ML-r²SCAN+U predicts that trigonal Ba₃MnHf₂O₉ (space group P3̄m1, #164) has a Poisson's coefficient ν of 0.230.

ML-r2SCAN gives rhombohedral Mg₄Ti₇VO₁₆ (space group R3̄m, #166) a Poisson's coefficient ν of 0.315.

ML-r²SCAN+rVV10 predicts that monoclinic Sn₅Te₄ (space group C2, #5) has a Poisson's coefficient ν of 0.280.

ML-r²SCAN+rVV10 gives Zr2Ag2Te13 (space group P4/mmm) a Poisson's coefficient ν of 0.301.

ML-r2SCAN predicts that Ti2AuSe (space group Cmcm) has a Poisson's coefficient ν of 0.318.

ML-r2SCAN gives AlFO3 (space group P-31m) a Poisson's coefficient ν of 0.246.

ML-r2SCAN gives MgGa2Ni10Pt2 (space group P-1) a Poisson's coefficient ν of 0.317.

ML-r2SCAN gives rhombohedral AuCrO₂ (space group R3̄m, #166) a Poisson's coefficient ν of 0.343.

ML-r2SCAN predicts that V2In3Zn2 (space group C2/c) has a Poisson's coefficient ν of 0.255.

ML-r2SCAN predicts that cubic SrPtZr (space group P2₁3, #198) has a Poisson's coefficient ν of 0.358.

ML-r2SCAN gives tetragonal LaAuGa₆ (space group P4/mmm, #123) a Poisson's coefficient ν of 0.340.

ML-r²SCAN+U gives rhombohedral nickel fluorosilicate (space group R3̄, #148) a Poisson's coefficient ν of 0.120.